These calculated values have been blurred a little, so none is exact

* HfZrO4 (Pc), La_Zr-Sr_Hf complex, an ordered alloy: approximate HSE06 distance of the -1/-3 level below the conduction band 4.43 eV
* cubic BN, C at a site normally held by B paired with the C_B substitutional defect at nearest-neighbour distance: approximate HSE06 CBM-referenced depth of ε(+1/0) 1.22 eV